## Ag2 Bi1 Sn2 (space group Cc, monoclinic)
ML-HSE results
estimated band gap: 0.00 eV

## Y2(O2)2·H2O (space group Fmm2, orthorhombic)
ML-HSE results
estimated band gap: 5.40 eV

## Cu1 Mg1 O6 Sr1 Te1 (space group Ibca, orthorhombic)
ML-HSE results
estimated band gap: 3.72 eV

## Ag4 Mn1 Nb1 Se12 (space group P3m1, trigonal)
ML-HSE results
estimated band gap: 0.00 eV

## reedmergnerite (NaSi3BO8)
ML-GW (G0W0 from r2SCAN) results
estimated band gap: 9.11 eV

## B36 C1 Si9 Y2 (space group Cm, monoclinic)
ML-HSE results
estimated band gap: 1.68 eV

## Br2 Cl1 K3 (space group P-3m1, trigonal)
ML-HSE results
estimated band gap: 5.76 eV

## Ag1 In1 Se4 Zn2 (space group P1, triclinic)
ML-HSE results
estimated band gap: 1.59 eV

## Bi2 Ge15 H15 I1 O4 (space group Cc, monoclinic)
ML-HSE results
estimated band gap: 1.91 eV

## Br1 Fr2 H1 (space group R-3m, rhombohedral)
ML-HSE results
estimated band gap: 3.62 eV

## O24 P6 Ti3 V2 W1 (space group R3, rhombohedral)
ML-HSE results
estimated band gap: 1.13 eV

## Au1 Ga4 Se8 Y3 (space group P1, triclinic)
ML-HSE results
estimated band gap: 1.05 eV

## Cs1 P1 Zn1 (space group P63/mmc, hexagonal)
ML-HSE results
estimated band gap: 1.28 eV

## Cr2 F3 K1 Se2 Si1 (space group P-4, tetragonal)
ML-HSE results
estimated band gap: 1.49 eV

## Li1 O4 V1 Zr1 (space group Imma, orthorhombic)
ML-HSE results
estimated band gap: 2.85 eV

## Ba4 Ca1 O8 Te1 (space group Cmmm, orthorhombic)
ML-HSE results
estimated band gap: 4.45 eV

## Cs1 Ga2 H8 Rb1 (space group R-3, rhombohedral)
ML-HSE results
estimated band gap: 6.15 eV

## Al1 Bi2 Cr1 O6 (space group R3, rhombohedral)
ML-HSE results
estimated band gap: 3.52 eV

## Ag1 As1 Cl1 La1 (space group P4/nmm, tetragonal)
ML-HSE results
estimated band gap: 0.34 eV

## FePu2Se5 (space group C2/c)
ML-HSE results
estimated band gap: 0.61 eV

## La1 O6 Sb1 Ti1 (space group Pna21, orthorhombic)
ML-HSE results
estimated band gap: 4.45 eV

## Pa1 Rb2 S6 Sc2 (space group C2/m, monoclinic)
ML-HSE results
estimated band gap: 1.75 eV

## As3 Li1 Sr7 Te3 (space group R3, rhombohedral)
ML-HSE results
estimated band gap: 2.21 eV

## Bi6 P2 Pd6 Sn1 Sr3 (space group Pmc21, orthorhombic)
ML-HSE results
estimated band gap: 0.00 eV